## Ga4PdLa5 [P4/mmm, #123], paired Pd-on-La and La-on-Pd antisites, charge: 0
ML-r2SCAN meta-GGA results
antisite pair formation energy (nearby sites): 1.92 eV

## In2AgPtBa [P4/nmm, #129], paired Pt-on-Ag and Ag-on-Pt antisites, charge: 0
ML-r2SCAN meta-GGA results
antisite pair formation energy (nearby sites): 0.28 eV